Surrogate-model predictions

With ML-HSE06, we obtain for the nearest-neighbour configuration of a single Lu atom replacing Hf and an extra N atom between lattice sites in monoclinic HfO2 a charge-neutral pair binding energy of 2.58 eV.